Approximate values from a learned model for materials that may not exist (not calculations):

ML-HSE06 + spin-orbit coupling gives the junction between Cd0.75Mg0.25S0.5Se0.5 and In0.6875Ga0.3125P0.875Sb0.125, (110) orientation, at the in-plane lattice constant of GaP (remark: this method failed a lab check) a hole barrier from the first layer into the second of -1.21 eV.

ML-HSE06 + spin-orbit coupling predicts that the junction between GaAs1−xPx (x = 0.6875) and AlP1−xSbx (x = 0.3125), (001) orientation, at the in-plane lattice constant of GaP (remark: this method failed a lab check) has a hole barrier from the first layer into the second of -0.34 eV.

ML-HSE06 + spin-orbit coupling predicts that Si0.09375Ge0.90625/Al0.3125Ga0.6875As on GaAs(001) (remark: this method failed a lab check) has a hole barrier from the first layer into the second of 0.71 eV.

ML-HSE06 + spin-orbit coupling gives the junction between HgxMg1−xS (x = 0.625) and In0.1875Ga0.8125As0.25P0.75, (001) orientation, at the in-plane lattice constant of GaAs0.375Sb0.625 (remark: this method failed a lab check) a hole barrier from the first layer into the second of -0.94 eV.

ML-HSE06 + spin-orbit coupling gives the junction between AlxIn1−xN (x = 0.75) and AlxGa1−xN (x = 0.3125), (0001) orientation, at the in-plane lattice constant of GaN (remark: this method failed a lab check) a hole barrier from the first layer into the second of 0.04 eV.

ML-HSE06 + spin-orbit coupling predicts that the junction between InxGa1−xSb (x = 0.4375) and GaP, (001) orientation, at the in-plane lattice constant of GaAs (remark: this method failed a lab check) has a hole barrier from the first layer into the second of 1.52 eV.

ML-HSE06 + spin-orbit coupling gives the junction between InxGa1−xAs (x = 0.625) and In0.6875Al0.3125As0.75Sb0.25, (110) orientation, at the in-plane lattice constant of GaSb (remark: this method failed a lab check) a hole barrier from the first layer into the second of 0.00 eV.

ML-HSE06 + spin-orbit coupling gives the junction between In0.4375Al0.1875Ga0.375P and InAs1−xSbx (x = 0.25), (110) orientation, at the in-plane lattice constant of GaAs (remark: this method failed a lab check) a hole barrier from the first layer into the second of -1.33 eV.

ML-HSE06 + spin-orbit coupling predicts that GaAs0.4375Sb0.5625/InAs0.0625P0.9375 on InP(001) (remark: this method failed a lab check) has a hole barrier from the first layer into the second of 0.83 eV.

ML-HSE06 + spin-orbit coupling gives the junction between In0.3125Ga0.6875As0.5Sb0.5 and In0.625Ga0.375As0.4375P0.5625, (001) orientation, at the in-plane lattice constant of InP (remark: this method failed a lab check) a hole barrier from the first layer into the second of 0.67 eV.

ML-HSE06 + spin-orbit coupling gives the junction between AlxGa1−xAs (x = 0.1875) and MgS, (001) orientation, at the in-plane lattice constant of GaAs (remark: this method failed a lab check) a hole barrier from the first layer into the second of 2.46 eV.

ML-HSE06 + spin-orbit coupling gives the junction between GaAs1−xSbx (x = 0.875) and InAs1−xPx (x = 0.4375), (001) orientation, at the in-plane lattice constant of In0.25Al0.75As (remark: this method failed a lab check) a hole barrier from the first layer into the second of 0.87 eV.

ML-HSE06 + spin-orbit coupling gives the junction between GaAs1−xPx (x = 0.5625) and AlP, (001) orientation, at the in-plane lattice constant of GaAs0.1875P0.8125 (remark: this method failed a lab check) a hole barrier from the first layer into the second of 0.93 eV.

ML-HSE06 + spin-orbit coupling gives the junction between InxAl1−xAs (x = 0.5625) and GaSb, (001) orientation, at the in-plane lattice constant of InAs (remark: this method failed a lab check) a hole barrier from the first layer into the second of -0.72 eV.

ML-HSE06 + spin-orbit coupling predicts that the junction between ZnxCd1−xSe (x = 0.5625) and Zn0.25Cd0.625Mg0.125S, (001) orientation, at the in-plane lattice constant of GaSb (remark: this method failed a lab check) has a hole barrier from the first layer into the second of 0.49 eV.

ML-HSE06 + spin-orbit coupling predicts that the junction between InAs1−xPx (x = 0.9375) and AlxGa1−xAs (x = 0.0625), (001) orientation, at the in-plane lattice constant of Al0.5625Ga0.4375As0.25Sb0.75 (remark: this method failed a lab check) has a hole barrier from the first layer into the second of -0.52 eV.

ML-HSE06 + spin-orbit coupling gives the junction between CdS1−xTex (x = 0.0625) and InP, (001) orientation, at the in-plane lattice constant of InP (remark: this method failed a lab check) a hole barrier from the first layer into the second of -0.58 eV.

ML-HSE06 + spin-orbit coupling gives the junction between In0.75Al0.25As0.875Sb0.125 and In0.25Al0.75As0.25Sb0.75, (001) orientation, at the in-plane lattice constant of InP (remark: this method failed a lab check) a hole barrier from the first layer into the second of -0.32 eV.

ML-HSE06 + spin-orbit coupling gives ZnSe0.6875Te0.3125/Al0.8125Ga0.1875As0.625Sb0.375 on GaAs(110) (remark: this method failed a lab check) a hole barrier from the first layer into the second of -0.68 eV.

ML-HSE06 + spin-orbit coupling gives the junction between GaAs1−xPx (x = 0.125) and Al0.8125Ga0.1875As0.3125P0.6875, (001) orientation, at the in-plane lattice constant of InP (remark: this method failed a lab check) a hole barrier from the first layer into the second of 0.57 eV.

ML-HSE06 + spin-orbit coupling gives the junction between InxAl1−xSb (x = 0.375) and In0.125Al0.875As0.125Sb0.875, (110) orientation, at the in-plane lattice constant of InSb (remark: this method failed a lab check) a hole barrier from the first layer into the second of 0.04 eV.

ML-HSE06 + spin-orbit coupling predicts that Hg0.375Mg0.625Se/Al0.4375Ga0.5625P0.5625Sb0.4375 on GaAs(001) (remark: this method failed a lab check) has a hole barrier from the first layer into the second of -1.05 eV.

ML-HSE06 + spin-orbit coupling predicts that the junction between InxGa1−xAs (x = 0.6875) and In0.25Ga0.75As0.4375Sb0.5625, (001) orientation, at the in-plane lattice constant of InP (remark: this method failed a lab check) has a hole barrier from the first layer into the second of -0.50 eV.

ML-HSE06 + spin-orbit coupling gives Zn0.1875Mg0.8125S/ZnSe on Al0.375Ga0.625As(001) (remark: this method failed a lab check) a hole barrier from the first layer into the second of -1.43 eV.